Estimated by a model fitted to DFT

ML-r2SCAN+rVV10 run on C2/c BiO₂(100)/R-3m RbLuO₂(0001) finished: W_sep = 1 J m⁻²
ML-r2SCAN+rVV10 run on P6₃/mmc PtSb(10-10)/Fm-3m Al(100) finished: W_sep = 1.4 J m⁻²
ML-r2SCAN+rVV10 run on P6₃/mmc SrAgP(0001)/R-3m Sr₂NBr(0001) finished: W_sep = 0.5 J m⁻²
ML-r2SCAN+rVV10 run on P6₃/mcm Hf₅Si₃(10-10)/Pnma CaTiO₃(100) (remark: this method failed a lab check: work of separation) finished: W_sep = 2.7 J m⁻²
ML-r2SCAN+rVV10 run on P2₁/c Pd₇Se₂(001)/Pm-3m BaNbO₃(100) finished: W_sep = 1.7 J m⁻²
ML-r2SCAN+rVV10 run on P6/mmm LaZn5(0001) on P6/mmm YCu5(11-21) finished: W_sep = 2.9 J m⁻²
ML-r2SCAN+rVV10 run on P63/mmc Os(0001) on P-3m1 Ag2F(01-11) finished: W_sep = 2.4 J m⁻²
ML-r2SCAN+rVV10 run on P4/nmm SmSF(001)/P-3m1 CaI₂(0001) finished: W_sep = 0.2 J m⁻²
ML-r2SCAN+rVV10 run on I4/mmm MoSi₂(101)/C2/c LaNbO₄(110) (remark: this method failed a lab check: work of separation) finished: W_sep = 0.9 J m⁻²
ML-r2SCAN+rVV10 run on Pm-3m ScAl₃(100)/Cmcm TaB(010) finished: W_sep = 3.9 J m⁻²
ML-r2SCAN+rVV10 run on Fm-3m Co(100) on I41/a CaWO4(001) (remark: this method failed a lab check: work of separation) finished: W_sep = 1.1 J m⁻²
ML-r2SCAN+rVV10 run on Fd-3m YRh₂(100)/P6₃/mcm Nb₅N₆(10-10) finished: W_sep = 3.9 J m⁻²